Estimates only: a machine-learned model predicted what each named method would give, and no value below is a calculation or measurement. Some random noise has been added.

This section concerns the Pt–W complex (Pt_{i}–W_{i}) in ceria (ceric oxide), whose association energy for neutral pair from neutral constituents (isolated defects minus complex) in ML-predicted hybrid DFT (HSE06) is 0.6 eV.
The predicted binding energy E_b (neutral pair from neutral constituents, energy cost of separating the pair) for a Ge atom occupying an Y lattice site paired with a Cd atom occupying an Y lattice site (GeY–CdY) in C-type yttrium sesquioxide, using ML-predicted hybrid DFT (HSE06), is 4.72 eV.
Turning to a defect pair of calcium on the indium site and interstitial gold in InP (indium(III) phosphide), the ML-predicted hybrid DFT (HSE06) binding energy (positive if they attract) (between neutral defects) amounts to about 1.52 eV.
For an O_S-Te_S pair in molybdenite (MoS2) (P6_3/mmc), we find the ML-predicted hybrid DFT (HSE06) binding energy (positive if they attract) (between neutral defects) to be 0.2 eV.
If you need the binding energy of the complex for neutral defects (positive = bound) for a S interstitial defect next to substitutional Na (S<sub>i</sub>–Na<sub>C</sub>) in diamond (C), ML-predicted hybrid DFT (HSE06) gives 6.6 eV.
The ML-predicted hybrid DFT (HSE06) result for the binding energy (positive if they attract) (between neutral defects) of Sr on Ti's site next to interstitial Mn in anatase TiO2 (I41/amd) is 4.4 eV.
For a system consisting of ML MoSe$_{2}$ with Si substituting for Se sitting right next to Ag on the Mo sublattice, the ML-predicted hybrid DFT (HSE06) binding energy (neutral pair relative to its separate neutral parts, positive if bound) is about 1.4 eV.
Next is the hafnium–vacancy complex (Hf_Ti–V_Ti) in rutile TiO2 (P42/mnm), where ML-predicted hybrid DFT (HSE06) puts the association energy (isolated defects minus complex) for neutral defects at -0.1 eV.
Turning to interstitial Li next to interstitial Mo in monoclinic ZrO2 (P21/c), the ML-predicted hybrid DFT (HSE06) binding energy (neutral defects, energy cost of separating the pair) amounts to 0.5 eV.
